melt-quenched amorphous SiC2.03 (mass density 2.531 g cm⁻³) | ML-r²SCAN+rVV10 (remark: a learned potential made the glass) | formation energy 0.49 eV/atom
sodium tantalum manganese telluride NaTaMnTe3 [#1] | ML-r2SCAN | energy of formation -0.59 eV per atom